Calculated results with some random noise added

| Compound | Space group | System | Theory | Remark | Result |
|---|---|---|---|---|---|
| HfO2 | Pca21 | complex of Al substituting for Hf and Mg at a Hf site | approximate HSE06 | the host may rearrange around Al_Hf–Mg_Hf(0); the host may rearrange around Mg_Hf(0) | binding energy (positive if they attract) (between neutral defects) 0.55 eV |
| α-Al2O3 | R-3c | substitutional Ge on the Al site directly beside the O interstitial | approximate HSE06 | - | binding energy of the +1 complex -0.18 eV |
| wurtzite GaN | P63mc | nearest-neighbour pair of H at an interstitial site and F substituting for N | approximate HSE06 | - | binding energy in the neutral charge state 2.14 eV |
| α-quartz SiO2 | - | N atom occupying an O site next to substitutional Zr on the Si sublattice | approximate HSE06 | - | pair binding energy for a Fermi level at the conduction band's bottom -0.24 eV |